Crystal; Symmetry; System; Theory; Remark; Result
NbRh₃/4H-SiC (0001̄) metal-semiconductor junction; -; -; ML-r²SCAN with HSE06 band edges; this method failed a lab check; barrier height Φ_Bn 1.2 eV
Na₄NiO₃; Cc; -; ML-hybrid DFT (HSE06); -; ε_∞ 2.8
YNbSe4; P-1; -; ML-vdW-DF-cx; -; predicted E_gap 0.4 eV
glassy WAlYOxNy (W:Al:Y = 56:34:10, O:N = 83:17); -; -; ML-r²SCAN with HSE06's shift; "a learned potential made the glass; this method failed a lab check"; predicted E_Tauc 3.7 eV
Sr₂CaB₄O₈; R3̄m; antisite Sr on the B sublattice (Sr_B), in the growth regime where the defect forms most readily; ML-r²SCAN with HSE06 band edges; further charges may be stable; formation energy for E_F in the middle of the band gap 3.4 eV
ScSn₂/GaN (0001̄) metal-semiconductor junction; -; -; ML-r²SCAN with HSE06 band edges; this method failed a lab check; barrier height Φ_Bn 0.4 eV
LaY₂GaO₆; Ibca; -; ML-DFT (r2SCAN); -; modulus of elasticity in shear 58 GPa
Ca₂Mg₆TiAl₁₇; P6₃; -; ML-DFT (r2SCAN); -; ΔE_f -0.1 eV atom⁻¹
Y2Cu2GePbSe6; Cmcm; -; ML-DFT (r2SCAN); -; average linear thermal expansion coefficient at 300 K 16 ppm/K
amorphous Ge17Sb18As10Se55; -; -; ML-r²SCAN+rVV10; a learned potential made the glass; density (d) 4.8 g cm⁻³
rhombohedral BiFeO₃ (112̄0) contacted by hexagonal Re (0001); -; -; ML-r²SCAN+rVV10 with HSE06 band edges; this method failed a lab check; barrier height Φ_Bn 1.2 eV
Ho₂Co(SO₄)₂(SeO₃)₂; P1̄; -; ML-r²SCAN+U; -; effective mass of holes 14 m₀
ZnSiAsP; P1; neutral As vacancy defect (Vac_As), As-rich growth conditions; ML-DFT (r2SCAN); -; defect formation energy 3.2 eV
Zr2Co2Ag; P4/mbm; (211) surface; ML-DFT (r2SCAN); -; E_surf 1.8 J/m2
Cu4Zn3; I4/mmm; (110) surface; ML-DFT (r2SCAN); -; E_surf 1.3 J/m2
MgRh/AlGaN₂ (0001) metal-semiconductor junction; -; -; ML-r²SCAN with HSE06 band edges; this method failed a lab check; barrier height Φ_Bn 1.9 eV
Ti₂Ga/In₂AsP (001) metal-semiconductor junction; -; -; ML-DFT (r2SCAN); -; interface energy E_int -0.1 J/m2
C₄₉-TiSi₂/AlGaSb₂ (110) metal-semiconductor junction; -; -; ML-DFT (r2SCAN); -; interface energy E_int 1.1 J/m2
Al (100)–monolayer BiOBr interface; -; -; ML-r²SCAN+rVV10; -; work of adhesion W_adh for rigid separation 0.3 J/m2
PdPtF₆; P2₁/c; -; ML-r²SCAN+rVV10; without LO-TO splitting; highest Γ-point phonon frequency 604 1/cm
RbTaV₂O₈; P2₁/m; -; ML-DFT (r2SCAN); -; predicted E_gap 3.1 eV
K₂Pd(TaO₃)₄; P2₁/c; -; ML-DFT (r2SCAN); -; ΔE_f -2.7 eV atom⁻¹
(0 0 1) Y₂HfO₅ surface; Cmcm; -; ML-DFT (r2SCAN); -; E_surf 1.3 J/m2
IrHgIn₂; P4₂/mnm; -; ML-r²SCAN+rVV10; -; ΔE_f -0.2 eV atom⁻¹